Properties predicted by machine learning for possibly hypothetical materials (not simulated directly).

ML-r2SCAN shifted to the HSE06 gap run on AgBeGaO3 (R3m) finished: limiting efficiency of a 0.5-micrometre-thick solar cell based on the direct absorption spectrum = 0.6 %
ML-r2SCAN+U shifted to the HSE06 gap run on Sr2MnGeO6 (Fm-3m) finished: limiting efficiency of a 0.5-micrometre-thick solar cell based on the direct absorption spectrum = 10.4 %
ML-r2SCAN shifted to the HSE06 gap run on Y2Ag7H5O4 (Cmcm) finished: limiting efficiency of a 0.5-micrometre-thick solar cell based on the direct absorption spectrum = 12.3 %
ML-r2SCAN shifted to the HSE06 gap run on manganese metavanadate (Pbcn) finished: limiting efficiency of a 0.5-micrometre-thick solar cell based on the direct absorption spectrum = 18.8 %
ML-r2SCAN+rVV10 shifted to the HSE06 gap run on Ca2HgCdS4 (R-3m) finished: limiting efficiency of a 0.5-micrometre-thick solar cell based on the direct absorption spectrum = 11.2 %
ML-r2SCAN shifted to the HSE06 gap run on Cs3Ce2AgSe6 (C2/m) finished: limiting efficiency of a 0.5-micrometre-thick solar cell based on the direct absorption spectrum = 26.3 %
ML-r2SCAN+rVV10 shifted to the HSE06 gap run on Se28H28N2O4 (P321) finished: limiting efficiency of a 0.5-micrometre-thick solar cell based on the direct absorption spectrum = 17.1 %
ML-r2SCAN+U shifted to the HSE06 gap run on KFeSi3O8 (P-1) finished: limiting efficiency of a 0.5-micrometre-thick solar cell based on the direct absorption spectrum = 0.0 %
ML-r2SCAN+rVV10 shifted to the HSE06 gap run on Cs4Fe2Se5 (P-1) finished: limiting efficiency of a 0.5-micrometre-thick solar cell based on the direct absorption spectrum = 15.4 %
ML-r2SCAN shifted to the HSE06 gap + SOC run on Cs2U3O8(SeO3)2 (P-1) finished: limiting efficiency of a 0.5-micrometre-thick solar cell based on the direct absorption spectrum = 0.4 %
ML-r2SCAN+rVV10 shifted to the HSE06 gap run on C9H13FBr6O3 (P31m) finished: limiting efficiency of a 0.5-micrometre-thick solar cell based on the direct absorption spectrum = 0.0 %
ML-r2SCAN+rVV10 shifted to the HSE06 gap run on ZnAl2GeSe6 (Pna2_1) finished: limiting efficiency of a 0.5-micrometre-thick solar cell based on the direct absorption spectrum = 7.4 %